Estimated by a model fitted to DFT

ML-predicted r²SCAN+rVV10 predicts that a hexagonal Nd(0001)/orthorhombic MoO3(100) junction (remark: this method failed a lab check: work of separation) has a work of separation W_sep of 3.9 J m-2.
ML-predicted r²SCAN+rVV10 predicts that a W(110) [Im-3m]/monoclinic Sc2Si2O7(110) junction (remark: this method failed a lab check: work of separation) has a work of separation W_sep of 1.4 J m-2.
ML-predicted r²SCAN+rVV10 predicts that Fm-3m NdSe(100) on I41/a SrZnF4(001) (remark: this method failed a lab check: work of separation) has a work of separation W_sep of 1.1 J m-2.
ML-predicted r²SCAN+rVV10 gives a tetragonal CuAlS2(110)/cubic Lu2O3(110) junction a work of separation W_sep of 1.8 J m-2.
ML-predicted r²SCAN+rVV10 predicts that an orthorhombic Ba2PdF6(100)/cubic CsAu(100) junction has a work of separation W_sep of 0.6 J m-2.
ML-predicted r²SCAN+rVV10 gives an orthorhombic BeSiN2(100)/tetragonal HfSiO4(110) junction a work of separation W_sep of 1.2 J m-2.
ML-predicted r²SCAN+rVV10 predicts that P6/mmm TiB2(0001) on P-31c Ti3O(10-10) has a work of separation W_sep of 5.1 J m-2.
ML-predicted r²SCAN+rVV10 gives P213 CoSi(110) on Cmcm Pd3S(001) a work of separation W_sep of 3.1 J m-2.
ML-predicted r²SCAN+rVV10 gives a hexagonal Ni3N(0001)/tetragonal In(110) junction a work of separation W_sep of 2.8 J m-2.
ML-predicted r²SCAN+rVV10 predicts that a rhombohedral HgIn(01-12)/orthorhombic Ru4Si3(001) junction has a work of separation W_sep of 2.1 J m-2.
ML-predicted r²SCAN+rVV10 gives R-3 CaPdF6(01-12) on I4/m CsAgO(110) a work of separation W_sep of 0.9 J m-2.
ML-predicted r²SCAN+rVV10 predicts that Ca(001) deposited on MgTiO3(0001) (remark: this method failed a lab check: a work of adhesion's change between two substrates) has a work of separation W_sep of 1.6 J m-2.